Surrogate-model predictions

| Crystal | Method | Remark | Work of separation [J/m²] |
|---|---|---|---|
| hexagonal VB2(10-12) covered by cubic YbHg(100) | ML-predicted r²SCAN+rVV10 | - | 2.68 |
| hexagonal BaAg5(0001) covered by monoclinic HfTe3(001) | ML-predicted r²SCAN+rVV10 | - | 1.08 |
| yellow TlI(010) covered by orthorhombic AlInN2(110) [wurtzite (10-10)] | ML-predicted r²SCAN+rVV10 | - | 0.85 |
| Cmcm YSi(001) on P4/nmm BaHfN2(001) | ML-predicted r²SCAN+rVV10 | this method failed a lab check: work of separation | 1.07 |
| CoAl(110)–MgWO4(010) (wolframite structure) interface | ML-predicted r²SCAN+rVV10 | this method failed a lab check: a work of adhesion's change between two substrates | 0.83 |
| B32 LiGa(111) covered by L12 VRh3(110) | ML-predicted r²SCAN+rVV10 | - | 3.26 |
| Fm-3m Ir(111) on P6/mmm ThIr5(0001) | ML-predicted r²SCAN+rVV10 | - | 5.48 |
| cubic RbMnF3(100) covered by face-centered cubic Pd(100) | ML-predicted r²SCAN+rVV10 | this method failed a lab check: work of separation | 0.9 |
| orthorhombic NiSi(001) covered by cubic Ir(110) | ML-predicted r²SCAN+rVV10 | - | 4.76 |
| rhombohedral PdCoO2(01-12) covered by tetragonal TaP(103) | ML-predicted r²SCAN+rVV10 | - | 1.74 |
| body-centered cubic Nb(100) covered by rhombohedral Ni3S2(10-11) | ML-predicted r²SCAN+rVV10 | - | 3.53 |
| bct In(101) covered by B1 ThSe(100) | ML-predicted r²SCAN+rVV10 | - | 1.29 |
| P63/mmc Sm(0001) on P63/mmc Re(10-11) | ML-predicted r²SCAN+rVV10 | - | 3.72 |
| orthorhombic Ag2O3(110) covered by rhombohedral KTbS2(0001) | ML-predicted r²SCAN+rVV10 | - | 0.95 |
| Ia-3 Lu2O3(110) on Fm-3m ZrO2(110) | ML-predicted r²SCAN+rVV10 | - | 3.18 |
| I4/mcm TiSb2(112) on Fm-3m NiSi2(111) | ML-predicted r²SCAN+rVV10 | - | 1.55 |
| tetragonal TaAs(001) covered by tetragonal Ta2Si(101) | ML-predicted r²SCAN+rVV10 | - | 4.8 |
| hexagonal MnSb(10-11) covered by face-centered cubic Pt(110) | ML-predicted r²SCAN+rVV10 | - | 3.69 |
| orthorhombic Ti3B4(001) covered by simple cubic Po(100) | ML-predicted r²SCAN+rVV10 | - | 2.32 |
| Fe(110) on B-ended Mo2B(001) (CuAl2 structure) | ML-predicted r²SCAN+rVV10 | this method has passed no lab check, and failed one on pairs that react | 4.69 |
| hexagonal close-packed Lu(10-11) covered by trigonal Sc2C(0001) | ML-predicted r²SCAN+rVV10 | - | 2.35 |
| monoclinic PrCuS2(001) covered by hexagonal Hf5Si3(10-11) | ML-predicted r²SCAN+rVV10 | this method failed a lab check: work of separation | 2.24 |
| tetragonal La2Pd2O5(110) covered by GaSe(0001) (P6_3/mmc) | ML-predicted r²SCAN+rVV10 | - | 0.49 |
| P63/mmc WB2(0001) on I41/amd Sn(101) | ML-predicted r²SCAN+rVV10 | - | 3.16 |